Machine-learning estimates, not calculations

| Compound | Method | Remark | Work of separation [J/m²] |
|---|---|---|---|
| interface between TiN(001) and Sc₂Si₂O₇(110) | ML-r2SCAN+rVV10 | this method failed a lab check: a work of adhesion's change between two substrates | 0.94 |
| CdF₂(111)/K₂O(111) | ML-r2SCAN+rVV10 | - | 0.53 |
| Fm-3m HfC(100) on F-43m LiZnN(110) | ML-r2SCAN+rVV10 | this method failed a lab check: work of separation | 2.54 |
| ZnO(11-20)/Sm₂O₂S(01-11) | ML-r2SCAN+rVV10 | - | 1.28 |
| Zr₃O(10-11)/YB₂(10-11) | ML-r2SCAN+rVV10 | - | 2.76 |
| fcc Co(110)/TlF(001) | ML-r2SCAN+rVV10 | this method failed a lab check: work of separation | 1.02 |
| Pm-3m PaIr3(111) on Fm-3m Pt(111) | ML-r2SCAN+rVV10 | - | 4.71 |
| FeB(001)/TiSi₂(010) [Cmcm] | ML-r2SCAN+rVV10 | - | 3.55 |
| InBr(010)/La₂SiO₅(010) | ML-r2SCAN+rVV10 | - | 0.58 |
| Ir(110)/SrSnO₃(001) | ML-r2SCAN+rVV10 | this method failed a lab check: work of separation | 2.38 |
| TiAl(101)/Nb₃Sn(111) | ML-r2SCAN+rVV10 | - | 3.35 |
| Cu₃Sn(100)/trigonal SiO₂(10-10) | ML-r2SCAN+rVV10 | this method failed a lab check: work of separation | 1.74 |
| P6/mmm YGa2(10-11) on Pm-3m ScF3(110) | ML-r2SCAN+rVV10 | this method failed a lab check: work of separation | 1.06 |
| Zr₃O(10-11)/InP(110) | ML-r2SCAN+rVV10 | this method failed a lab check: work of separation | 2.47 |
| P63/mmc Ti(10-10) on R-3m Bi2Te2Se(0001) | ML-r2SCAN+rVV10 | this method failed a lab check: work of separation | 2.41 |
| VNi₃(001)/TaAs₂(20-1) | ML-r2SCAN+rVV10 | - | 3.54 |
| HgIn(01-12)/tetragonal MoO₂(001) | ML-r2SCAN+rVV10 | - | 1.2 |
| CoAl(110)/LaCd(111) | ML-r2SCAN+rVV10 | - | 2.35 |
| TmTl(110)/Sb₂Te(0001) | ML-r2SCAN+rVV10 | - | 1.35 |
| Ti₅Al₂C₃(0001)/BaAu₂O₄(100) | ML-r2SCAN+rVV10 | this method failed a lab check: work of separation | 6.63 |
| Ni₃Se₂(10-11)/FeSi(110) | ML-r2SCAN+rVV10 | this method failed a lab check: work of separation | 1.82 |
| PdCoO₂(0001)/CsS(010) | ML-r2SCAN+rVV10 | this method failed a lab check: work of separation | 1.48 |
| Re(0001) on LaGaO3(100) (orthorhombic perovskite structure) | ML-r2SCAN+rVV10 | this method failed a lab check: a work of adhesion's change between two substrates | 1.76 |
| BiInO₃(100)/Si(100) | ML-r2SCAN+rVV10 | - | 1.73 |